In0.25Al0.75As0.25P0.75/AlAs0.25P0.75 on InSb(001)
functional: ML-HSE06 with spin–orbit coupling
remark: this method failed a lab check
valence band offset of In₀.₂₅Al₀.₇₅As₀.₂₅P₀.₇₅ with respect to AlAs₀.₂₅P₀.₇₅: 0.03 eV

In0.1875Ga0.8125As0.4375Sb0.5625/AlSb on GaAs0.4375Sb0.5625(001)
functional: ML-HSE06 with spin–orbit coupling
remark: this method failed a lab check
valence band offset of In₀.₁₈₇₅Ga₀.₈₁₂₅As₀.₄₃₇₅Sb₀.₅₆₂₅ with respect to AlSb: 0.10 eV

Si0.125Ge0.875/GaAs0.3125P0.4375Sb0.25 on Ge(001)
functional: ML-HSE06 with spin–orbit coupling
remark: this method failed a lab check
valence band offset of Si₀.₁₂₅Ge₀.₈₇₅ with respect to GaAs₀.₃₁₂₅P₀.₄₃₇₅Sb₀.₂₅: 0.32 eV

SiGe (71.875% Ge)/SiGe (65.625% Ge) heterojunction, pseudomorphic on Si₀.₆₂₅Ge₀.₃₇₅(001)
functional: ML-HSE06 with spin–orbit coupling
remark: this method failed a lab check
valence band offset of Si₀.₂₈₁₂₅Ge₀.₇₁₈₇₅ with respect to Si₀.₃₄₃₇₅Ge₀.₆₅₆₂₅: 0.07 eV

GaAsSb (12.5% Sb)/In₀.₃₁₂₅Al₀.₁₈₇₅Ga₀.₅As heterojunction, pseudomorphic on In₀.₅Al₀.₅As(001)
functional: ML-HSE06 with spin–orbit coupling
remark: this method failed a lab check
valence band offset of GaAs₀.₈₇₅Sb₀.₁₂₅ with respect to In₀.₃₁₂₅Al₀.₁₈₇₅Ga₀.₅As: 0.29 eV

InAsP (68.75% P)/CdSSe (56.25% Se) heterojunction, pseudomorphic on InP(001)
functional: ML-HSE06 with spin–orbit coupling
remark: this method failed a lab check
valence band offset of InAs₀.₃₁₂₅P₀.₆₈₇₅ with respect to CdS₀.₄₃₇₅Se₀.₅₆₂₅: 0.69 eV

InAlSb (62.5% In)/AlAsSb (75% Sb) heterojunction, pseudomorphic on In₀.₈₇₅Al₀.₁₂₅As(001)
functional: ML-HSE06 with spin–orbit coupling
remark: this method failed a lab check
valence band offset of In₀.₆₂₅Al₀.₃₇₅Sb with respect to AlAs₀.₂₅Sb₀.₇₅: 0.66 eV

In₀.₆₂₅Al₀.₂₅Ga₀.₁₂₅As/Al₀.₆₂₅Ga₀.₃₇₅As₀.₄₃₇₅Sb₀.₅₆₂₅ heterojunction, pseudomorphic on InP(001)
functional: ML-HSE06 with spin–orbit coupling
remark: this method failed a lab check
valence band offset of In₀.₆₂₅Al₀.₂₅Ga₀.₁₂₅As with respect to Al₀.₆₂₅Ga₀.₃₇₅As₀.₄₃₇₅Sb₀.₅₆₂₅: -0.31 eV